Machine-learning estimates, not calculations

ML-r2SCAN+rVV10 gives a film of Mo<sub>5</sub>Si<sub>3</sub> (100) on HfH<sub>2</sub> (112) an interfacial work of separation of 3.36 J m⁻².